ML estimates for possibly hypothetical materials (not simulated directly).

At the ML-HSE06 level, BaCa2S3 (space group P-3m1, No. 164) shows an electronic contribution to the dielectric constant of 4.46. According to ML-r2SCAN, a neutral O vacancy defect in ZrSi2O6 (space group Pbcn, No. 60) (O-rich) has an E_form of 5.96 eV. At the ML-HSE06 level, the (2 0 1) facet of LiMgCl3 (space group C2/m, No. 12) (from the bulk band edges) shows an ionization energy of 8.91 eV. According to ML-r2SCAN+rVV10, the CaMoO4(112) (scheelite type)–Nb(110) interface (remark: this method failed a lab check) has an ideal work of separation (W_sep) of 1.99 J/m². At the ML-r2SCAN+rVV10 level, monolayer α-In2Se3 (octahedral In down) on Os(0001) shows a Wad (unrelaxed) of 2.54 J/m². According to ML-r2SCAN, a dilute Sr solute in Ca (space group Fm-3m) has a dissolution energy from the elemental solute of 0.50 eV. At the ML-r2SCAN+rVV10 with HSE06 band edges level, Fd-3m Ge(110) on Fdd2 Ba3P4(110) shows a ΔEv (Ge relative to Ba3P4) of 0.58 eV. At the ML-r2SCAN+U and HSE06 level, RbBaUO4 (space group P1, No. 1) shows an electronic contribution to the dielectric constant of 3.64. According to ML-DD-RSH-CAM, an Ag vacancy defect in CdGaAgSnSe4 (space group Cmc21, No. 36) (remark: further charges may be stable) has a transition level ε(0/-) measured from the VBM of 0.03 eV. According to an ML model of a dielectric-dependent hybrid + SOC, PbTi0.5Sn0.5O3/NaNbO3, coherently strained to (001)-oriented SrTiO3 (remark: this method failed a lab check) has a ΔEc (NaNbO3 relative to PbSn0.5Ti0.5O3) of -0.63 eV. According to ML-RPBE, the (0 1 0) facet of Ge5Te4Se (space group Imm2, No. 44) has an oxygen adsorption energy calculated with the RPBE functional of 1.50 eV. According to ML-r2SCAN with HSE06 band edges, a La-on-Ba substitution in Ba3ZnPtO6 (space group R-3c, No. 167) (Δμ at the growth limit of lowest defect ΔHf) (remark: further charges may be stable) has a defect formation energy E^f for a mid-gap Fermi level of 0.86 eV. At the ML-r2SCAN+rVV10 level, LuBiTe3 (space group R3m, No. 160) shows a me* of 0.59 m0. At the ML-r2SCAN level, Zr3InB (space group Pm-3m, No. 221) shows a plasma energy of 2.84 eV. According to ML-r2SCAN+rVV10, LaBi(100) [Fm-3m] covered by Ni3S2(01-12) [R32] (remark: this method failed a lab check) has a separation work of 1.48 J/m². According to ML-r2SCAN, Pt/Ca site exchange in Ca7SnPt8 (space group Amm2, No. 38) (charge: 0) has a site-exchange energy for two neighboring atoms of 2.97 eV. According to ML-r2SCAN, VCo3Be2 (space group Cmmm, No. 65) has a formation enthalpy of -0.22 eV per atom. At the ML-r2SCAN with HSE06's shift level, amorphous 76.5ZrO2·12.3Ta2O5·11.1Nb2O5 (remark: a learned potential made the glass; this method failed a lab check) shows a predicted Tauc bandgap Eg of 4.49 eV. According to ML-r2SCAN+rVV10, amorphous 49.3In2O3·28.4HfO2·22.4GeO2 (remark: a learned potential made the glass) has a Young's modulus of 109 GPa. According to ML-r2SCAN+rVV10, amorphous Mo96Si4 (ρ = 2.168 g/cm³) (remark: a learned potential made the glass) has an energy of formation ΔEf of 0.40 eV per atom. At the ML-r2SCAN+rVV10 level, C2H9N4O4PS (space group P-1, No. 2) shows a bulk modulus B0 of 18.8 GPa. At the ML-r2SCAN level, Y2Nb2Si3 (space group Immm, No. 71) shows a modulus of rigidity of 81 GPa. At the ML-r2SCAN+rVV10 level, In3Si (space group Pm-3m, No. 221) shows a modulus of rigidity of 8.1 GPa. According to ML-r2SCAN, BaLa8Bi3Te6 (space group P4/mmm, No. 123) has a formation enthalpy of -1.69 eV per atom.